Surrogate-model predictions

Q: What does ML-predicted r2SCAN+rVV10 give for P21/m NbSe3(001) on Fd-3m Bi2Ru2O7(110)?
A: The work of separation is 1 J m-2.

Q: What does ML-predicted r2SCAN+rVV10 give for P213 PdGa(100) on Immm V3B4(001)?
A: The work of separation is 3.48 J m-2.

Q: What does ML-predicted r2SCAN+rVV10 give for NbSb2(001) (C2/m) deposited on Ca2SiO4(010) (Pnma) (remark: this method failed a lab check: work of separation)?
A: The work of separation is 1.4 J m-2.

Q: What does ML-predicted r2SCAN+rVV10 give for P63/mmc Ti(0001) on Pm-3m LaPb3(111)?
A: The work of separation is 2.56 J m-2.

Q: What does ML-predicted r2SCAN+rVV10 give for P-3m1 Nd2O2Se(0001) on P63mc ZnS(0001)A [4H polytype]?
A: The work of separation is 0.6 J m-2.

Q: What does ML-predicted r2SCAN+rVV10 give for ZnRh2O4(111) (Fd-3m) deposited on HfS2(0001) (P-3m1)?
A: The work of separation is 0.96 J m-2.

Q: What does ML-predicted r2SCAN+rVV10 give for Zr3O(10-11) (R-3c) deposited on BaSrTi2O6(110) (I4mm) [perovskite (100)] (remark: this method failed a lab check: work of separation)?
A: The work of separation is 2.69 J m-2.

Task: estimate the ML-predicted r2SCAN+rVV10 result for Pnma IrGe(011) on Fm-3m Pt(100).
Answer: work of separation 3.51 J m-2